# Estimates from a network trained on simulations for real and hypothetical materials (not first-principles results)

Compound & Space group & System & Method & Remark & Result \\
\hline
Pmc21 AlInN2(110) [wurtzite (10-10)] on F-43m SiGe(110) & - & - & ML-r2SCAN+rVV10 with HSE06 band edges & - & VBM of AlInN$_2$ relative to SiGe -2.04 eV \\
tetragonal Ba$_2$HfS$_4$(001)/tetragonal Sr$_2$Nb$_5$O$_9$(001) junction & - & - & ML-r2SCAN+rVV10 & this method failed a lab check & work of separation 1.05 J/m² \\
rhombohedral La$_{14}$Er$_5$Sb$_{10}$P$_7$ & R3m & - & ML-HSE06 hybrid DFT & 4f levels left out & estimated bandgap 0.00 eV \\
PdIn deposited on silicon(110), with interfacial B & - & - & ML-r2SCAN meta-GGA & - & interfacial energy per unit area (γ$_{int}$) 0.86 J/m² \\
amorphous neodymium nitride in contact with 1L tungsten diselenide & - & - & ML-r2SCAN with hybrid band edges & a learned potential made the glass; this method failed a lab check; 4f levels left out & conduction band offset (NdN minus WSe$_2$) 1.00 eV \\
monoclinic trilithium vanadate (Li$_3$VO$_4$) & C2/c & Li and V on each other's sites, charge: 0 & ML-r2SCAN meta-GGA & - & total energy change on exchanging the positions of two nearby atoms 2.92 eV \\
crystalline Ta$_3$ZrC$_4$ gate on amorphous zirconia & - & - & ML-r2SCAN meta-GGA & a learned potential made the glass & unrelaxed work of adhesion 2.07 J/m² \\
Zn4Te3S & Pmn21 & - & ML-r2SCAN meta-GGA & - & ΔE$_f$ -0.65 eV atom⁻¹ \\